According to ML-r²SCAN, orthorhombic Cs2ZnGe2O6 (C2221, No. 20) has a Debye temperature from the mean phonon frequency of 613 K.

At the ML-r2SCAN+U level, DyMn2Nb2Zn4O14 (Pbca) shows a Debye temperature from the mean phonon frequency of 672 K.

At the ML-r²SCAN level, triclinic YBi2O4I (P1, No. 1) shows a Debye temperature from the mean phonon frequency of 477 K.

At the ML-r²SCAN level, triclinic PaTl2CdCuS6 (P-1, No. 2) shows a Debye temperature from the mean phonon frequency of 294 K.

According to ML-r²SCAN, monoclinic K4CAuAs2 (C2/m, No. 12) has a Debye temperature from the mean phonon frequency of 319 K.

At the ML-r2SCAN+rVV10 level, monoclinic In2AlTe3 (C2/m, No. 12) shows a Debye temperature from the mean phonon frequency of 249 K.

At the ML-r²SCAN level, tetragonal Tb2Hg6SbAs7 (P4/mmm, No. 123) shows a Debye temperature from the mean phonon frequency of 186 K.

At the ML-r²SCAN level, tetragonal Eu2BrClI2 (P4mm, No. 99) shows a Debye temperature from the mean phonon frequency of 177 K.

At the ML-r²SCAN level, trigonal Ta5Nb2Sn3C7 (P-3m1, No. 164) shows a Debye temperature from the mean phonon frequency of 639 K.

At the ML-r²SCAN level, monoclinic KEuSiS4 (P21, No. 4) shows a Debye temperature from the mean phonon frequency of 404 K.

According to ML-r²SCAN, tetragonal K5MnGe3H14 (P4/mmm, No. 123) has a Debye temperature from the mean phonon frequency of 1315 K.

At the ML-r²SCAN level, monoclinic CsRb3Na4Nb8O24 (Cc, No. 9) shows a Debye temperature from the mean phonon frequency of 622 K.

At the ML-r2SCAN+rVV10 level, orthorhombic BiSSe (Pnma, No. 62) shows a Debye temperature from the mean phonon frequency of 269 K.

According to ML-r²SCAN, Mg10(SiO4)6Te (P-3) has a Debye temperature from the mean phonon frequency of 884 K.

According to ML-r²SCAN, orthorhombic Ta4SiRuO14 (Pnma, No. 62) has a Debye temperature from the mean phonon frequency of 779 K.

According to ML-r²SCAN, orthorhombic NaZn3P3 (Pmc21, No. 26) has a Debye temperature from the mean phonon frequency of 371 K.

At the ML-r²SCAN level, trigonal LiBiS2 (P31m, No. 157) shows a Debye temperature from the mean phonon frequency of 334 K.

According to ML-r²SCAN, V5Pt2C3 (Cmcm) has a Debye temperature from the mean phonon frequency of 642 K.

At the ML-r²SCAN level, monoclinic BaNbF6 (C2/m, No. 12) shows a Debye temperature from the mean phonon frequency of 451 K.

At the ML-r²SCAN level, monoclinic Na15CaIn4O9F11 (Pm, No. 6) shows a Debye temperature from the mean phonon frequency of 484 K.

At the ML-r²SCAN level, hexagonal NiRu3 (P-6m2, No. 187) shows a Debye temperature from the mean phonon frequency of 362 K.

At the ML-r2SCAN+rVV10 level, orthorhombic RaMg2Se3 (Immm, No. 71) shows a Debye temperature from the mean phonon frequency of 281 K.

At the ML-r²SCAN level, monoclinic CaMgPt (Cm, No. 8) shows a Debye temperature from the mean phonon frequency of 302 K.

At the ML-r2SCAN+rVV10 level, rhombohedral CeIn7Te6S4 (R-3, No. 148) shows a Debye temperature from the mean phonon frequency of 244 K.